Neural-network predictions for possibly hypothetical materials (not first-principles results)

Calculations on monolayer Bi2Te3 on Pb(111) with ML-r²SCAN+rVV10 with HSE06 band edges (remark: this method failed a lab check) yield an electron Schottky barrier of -0.76 eV.
With ML-r²SCAN+rVV10 with HSE06 band edges, we obtain for 1L-Bi2Te3 supported on ZrC(100) (remark: this method failed a lab check) an electron Schottky barrier of -0.75 eV.
With ML-r²SCAN+rVV10 with HSE06 band edges, we obtain for 1L-phosphorene supported on Pd(100) (remark: this method failed a lab check) an electron Schottky barrier of 0.48 eV.
Calculations on 1L-SnS supported on W(111) with ML-r²SCAN+rVV10 with HSE06 band edges (remark: this method failed a lab check) yield an electron Schottky barrier of 0.83 eV.
Calculations on 1L-SnS2 supported on VS2 with ML-r²SCAN+rVV10 with HSE06 band edges (remark: this method failed a lab check) yield an electron Schottky barrier of 0.61 eV.
With ML-r²SCAN+rVV10 with HSE06 band edges, we obtain for 1L-ZrS3 supported on Pb(100) (remark: this method failed a lab check) an electron Schottky barrier of 0.08 eV.
Calculations on 1L-ZrNCl supported on Cu3Au(111) with ML-r²SCAN+rVV10 with HSE06 band edges (remark: this method failed a lab check) yield an electron Schottky barrier of 0.23 eV.
Calculations on 1L-GaSe supported on Nb(110) with ML-r²SCAN+rVV10 with HSE06 band edges (remark: this method failed a lab check) yield an electron Schottky barrier of 1.47 eV.
With ML-r²SCAN+rVV10 with HSE06 band edges, we obtain for 1L-HfS2 supported on Fe(100) (remark: this method failed a lab check) an electron Schottky barrier of 0.37 eV.
Calculations on monolayer MoSi2N4 on ZrTe2 with ML-r²SCAN+rVV10 with HSE06 band edges (remark: this method failed a lab check) yield an electron Schottky barrier of 1.37 eV.
Calculations on 1L-SnSe supported on VSe2 with ML-r²SCAN+rVV10 with HSE06 band edges (remark: this method failed a lab check) yield an electron Schottky barrier of 1.46 eV.
Calculations on 1L-phosphorene supported on RuAl(110) with ML-r²SCAN+rVV10 with HSE06 band edges (remark: this method failed a lab check) yield an electron Schottky barrier of 0.43 eV.
Calculations on 1L-SnS supported on ZrC(100) with ML-r²SCAN+rVV10 with HSE06 band edges (remark: this method failed a lab check) yield an electron Schottky barrier of 1.19 eV.
Calculations on 1L-BiOCl supported on Sb(0001) with ML-r²SCAN+rVV10 with HSE06 band edges (remark: this method failed a lab check) yield an electron Schottky barrier of -0.04 eV.
Calculations on 1L-WSSe (Se side down) supported on TiN(100) with ML-r²SCAN+rVV10 with HSE06 band edges (remark: this method failed a lab check) yield an electron Schottky barrier of 0.27 eV.
Calculations on 1L-BiOCl supported on TiC(100) with ML-r²SCAN+rVV10 with HSE06 band edges (remark: this method failed a lab check) yield an electron Schottky barrier of -0.08 eV.